Compound; Method; Remark; Predicted Tauc gap [eV]
melt-quenched amorphous La17.8Si12.3Ti6.2O63.7; ML-r²SCAN with HSE06's shift; "a learned potential made the glass; this method failed a lab check"; 4.73